Estimates for ideal, clean interfaces

| Crystal | Theory | Remark | Work of separation [J/m²] |
|---|---|---|---|
| Pm-3m YB6(111) on P42/mnm MoO2(101) | estimated r2SCAN+rVV10 | - | 2.58 |
| cubic LaZn(100) grown on orthorhombic VB(010) | estimated r2SCAN+rVV10 | - | 3.58 |
| trigonal BaMg₂Bi₂(10-11) grown on monoclinic As₂Te₃(001) | estimated r2SCAN+rVV10 | - | 0.49 |
| fcc Cu(110) grown on α-Tl(0001) | estimated r2SCAN+rVV10 | - | 1.82 |
| Cr(110) on a fluorite-structured NiSi₂(110) substrate | estimated r2SCAN+rVV10 | this method has passed no lab check, and failed one on pairs that react | 3.84 |
| cubic TaN(100) grown on cubic SiGe(110) | estimated r2SCAN+rVV10 | this method failed a lab check: work of separation | 1.98 |
| R-3m Sb(01-15) on P42/mnm CrO2(100) | estimated r2SCAN+rVV10 | - | 0.95 |
| P-3m1 HfS2(0001) on Fm-3m Na2S(110) | estimated r2SCAN+rVV10 | - | 0.32 |
| Mn5Si3-type Y₅Si₃(10-10) grown on tetragonal Mo₃B₂(110) | estimated r2SCAN+rVV10 | - | 4.42 |
| Ccce AuSn4(001) on R-3m YOF(0001) | estimated r2SCAN+rVV10 | this method failed a lab check: work of separation | 0.25 |
| cubic ScS(100) grown on cubic TaIr₃(100) | estimated r2SCAN+rVV10 | - | 2.88 |
| tetragonal TaO₂(101) grown on TiSi₂(001) [Fddd] | estimated r2SCAN+rVV10 | - | 2.67 |
| tetragonal CuAu(110) grown on monoclinic ZnSiO₃(100) | estimated r2SCAN+rVV10 | this method failed a lab check: work of separation | 1.21 |
| tetragonal MnGa(001) grown on cubic SrHg(111) | estimated r2SCAN+rVV10 | - | 1.97 |
| Hf(0001) on a N-terminated ε-Fe2N-structured Ta₂N(0001) substrate | estimated r2SCAN+rVV10 | this method has passed no lab check, and failed one on pairs that react | 5.42 |
| CsCl-type ErMg(100) grown on hexagonal LaGa₂(10-12) | estimated r2SCAN+rVV10 | - | 2.42 |